| crystal | symmetry | case | theory | remark | result |
|---|---|---|---|---|---|
| amorphous Se50Y42Al8 oxynitride with 27% N | - | - | an ML model of a learned potential | - | density 4.60 g/cm³ |
| amorphous SiO2/HfO2 with an oxide layer of 75% Al and 25% U | - | - | ML-r2SCAN | a learned potential made the glass; this method failed a lab check; the HfO2 is largely crystalline | threshold shift 0.090 V |
| YPO4 | P21/c | - | ML-r2SCAN | - | mean linear thermal expansion at 300 K 7.5 ppm/K |
| SrGe36Sb12Os16Pd3 | R3m | (11-20) surface | ML-r2SCAN | - | work function 4.57 eV |
| ZrO2 with a Si3Ca overlayer | - | - | ML-r2SCAN | a learned potential made the glass; this method failed a lab check | effective work function 3.58 eV |
| Ga2Te2S | Imm2 | (110) surface | an ML model of the study of adsorption in HSE06+D4 (starting from r2SCAN+rVV10's structures) | - | adsorption energy of O by HSE06+D4 1.57 eV |
| CdZn2NpO6 | No. 2 | - | ML-r2SCAN | - | estimated band gap 1.58 eV |
| Ra3Mo2O9 | No. 167 | - | ML-r2SCAN | - | estimated band gap 3.18 eV |
| Co2GeTa4Se12 | C2/m | Ta and Co on each other's sites, charge: 0 | ML-r2SCAN+rVV10 | - | energy to exchange two nearby atoms 1.74 eV |
| HfSi2(010) on a SnO2(100) substrate | - | - | ML-r2SCAN+rVV10 | this method failed a lab check | work of separation 3.11 J/m² |
| Zn3GeF8 | No. 8 | - | ML-r2SCAN | - | electron effective mass 1.04 m_e |
| melt-quenched amorphous AlGePTe (atomic ratio Al:Ge:P:Te = 37:30:10:23) | - | - | ML-r2SCAN+rVV10 | a learned potential made the glass | Young's modulus 62 GPa |
| TiRh3 on a GaAs(100) substrate | - | - | ML-r2SCAN with HSE06 band edges | this method failed a lab check | electron barrier 0.61 eV |
| Ca5WFe2 | No. 139 | W and Ca on each other's sites, charge: 0 | ML-r2SCAN | - | energy to exchange two nearby atoms 2.63 eV |
| Ba2CdP2 | No. 36 | - | ML-r2SCAN+rVV10 | - | formation energy -1.09 eV/atom |
| TaTi4BO12 | No. 5 | Tm_Ta, at the chemical potential limit most favorable to the defect | ML-r2SCAN with HSE06 band edges | further charges may be stable | formation energy with Fermi level in mid gap 2.10 eV |
| BaCuTaTe4 | I222 | Cu on Te's site | ML-r2SCAN with HSE06 band edges | further charges may be stable | transition level above valence band (0/-1) 1.17 eV |
| Dy10Ta10MnFe | No. 12 | - | ML-r2SCAN | - | shear modulus 35.5 GPa |
| GaPdF6 | No. 2 | T = 300 K | ML-r2SCAN | - | isotopically pure lattice thermal conductivity 9.5 W/(m K) |
| Sc6W2Rh | No. 2 | - | ML-r2SCAN | - | estimated band gap 0.00 eV |
| Si2MnCo2 | No. 71 | - | ML-r2SCAN | - | plasma frequency 3.85 eV |
| melt-quenched amorphous InGeTe (atomic ratio In:Ge:Te = 23:46:31) | - | - | ML-r2SCAN with HSE06's shift | a learned potential made the glass; this method failed a lab check | estimated Tauc gap 0.27 eV |
| melt-quenched amorphous InAgSe (atomic ratio In:Ag:Se = 37:24:39) | - | - | ML-r2SCAN+rVV10 | a learned potential made the glass | Young's modulus 40.3 GPa |
| B5H11 | P21/c | - | ML-HSE06 | - | electronic permittivity 2.49 |
| HfO2 with a Hf3Y overlayer, with 7 interfacial O atoms per nm² | - | - | ML-r2SCAN | a learned potential made the glass | unrelaxed work of separation 3.24 J/m² |
| Zn4BeS5 | No. 82 | T = 300 K | ML-r2SCAN | - | isotopically pure lattice thermal conductivity 19.4 W/(m K) |
| solid solution of barium in iridium at a temperature of 550 K | - | - | ML-r2SCAN | - | free energy of segregation to grain boundaries -2.68 eV |
| amorphous Si13Ag16Ge8Te63 | - | - | ML-r2SCAN+rVV10 | a learned potential made the glass | formation energy 0.05 eV/atom |
| film of 4H SiC(11-20) on cubic CdS(100), fit 2 | - | - | ML-r2SCAN+rVV10 with HSE06 band edges | - | valence offset (film less substrate) 0.38 eV |
| Sr0.5Pb0.5SnO3/AgSbO3 on SrTiO3(001) | - | - | an ML model of a dielectric-dependent hybrid + spin-orbit coupling | this method failed a lab check | electron barrier from the first layer into the second -2.43 eV |
| junction between NaTa0.25Nb0.75O3 and SrTi0.75Ge0.25O3, pseudomorphic on Ba0.5Pb0.5TiO3(001) | - | - | an ML model of a dielectric-dependent hybrid + spin-orbit coupling | this method failed a lab check | hole barrier from the first layer into the second -0.18 eV |
| monolayer Sb2Te3 on Bi(01-12) | - | - | ML-r2SCAN+rVV10 with HSE06 band edges | this method failed a lab check | electron barrier -0.15 eV |